| crystal | space group | functional | vibrational free energy (50 K) [meV/atom] |
|---|---|---|---|
| Pr4ZrTi3O14 | P1 | ML-r²SCAN | 62.3 |
| ZrIrPd5S10 | F-43m | ML-r²SCAN | 41.1 |